Approximate values: calculated results with some random noise added.

Checked the approximate r²SCAN+rVV10 rigid work of separation for monolayer WSSe (S side down)/AuIn<sub>2</sub> (111) and got 0.6 J m⁻².
Question: For monolayer MoS<sub>2</sub>/Ca<sub>2</sub>N, what is the rigid work of separation in approximate r²SCAN+rVV10? Answer: about 1.7 J m⁻².
When monolayer MoSSe (S side down) on NbC(100) is treated with approximate r²SCAN+rVV10, the rigid work of separation is 1.1 J m⁻².
The approximate r2SCAN number for the unrelaxed work of adhesion of the amorphous HfO<sub>2</sub>/crystalline W<sub>3</sub>TiN<sub>4</sub> interface, with 4.5 interfacial O atoms per nm² (remark: a learned potential made the glass) is about 4.57 J m⁻².
What does approximate r2SCAN give for the unrelaxed work of adhesion of the amorphous HfO<sub>2</sub>/W<sub>3</sub>Sc interface (remark: a learned potential made the glass)? 3.55 J m⁻².
When the amorphous Al<sub>2</sub>O<sub>3</sub>/crystalline Mo<sub>3</sub>ZrN<sub>4</sub> interface, with 2 interfacial O atoms per nm² (remark: a learned potential made the glass) is treated with approximate r2SCAN, the unrelaxed work of adhesion is about 3.24 J m⁻².
Estimated unrelaxed work of adhesion for the amorphous ZrO<sub>2</sub>/largely disordered Zr<sub>3</sub>Al interface, with 7 interfacial O atoms per nm² (remark: a learned potential made the glass) (approximate r2SCAN): about 3.1 J m⁻².
The unrelaxed work of adhesion that approximate r2SCAN assigns to the amorphous Al<sub>2</sub>O<sub>3</sub>/crystalline NbC interface, with 2 interfacial O atoms per nm² (remark: a learned potential made the glass) is about 2.52 J m⁻².
Checked the approximate r2SCAN unrelaxed work of adhesion for the amorphous ZrO<sub>2</sub>/crystalline Pt<sub>3</sub>Ir interface, with 7 interfacial O atoms per nm² (remark: a learned potential made the glass) and got about 1.92 J m⁻².
